Mg$_3$InZn$_2$ [I4$_1$/acd, tetragonal] by ML-r2SCAN -> plasma frequency 6.9 eV
LaCu4Sc2 [I4/mmm], (110) surface by an ML model of the study of adsorption in HSE06+D4 (starting from r2SCAN's structures) -> adsorption energy of H by HSE06+D4 -1.0 eV